Surrogate-model predictions for possibly hypothetical materials

Compound; Space group; System; Theory; Result
intermetallic Mn3Ir(103) slab; Pmmm, No. 47; -; ML-r2SCAN+rVV10; surface formation energy 2.29 J m⁻²
Hf2TiMoC4; P63/mmc; (10-10) surface; ML-RPBE; Ead of H using RPBE -0.60 eV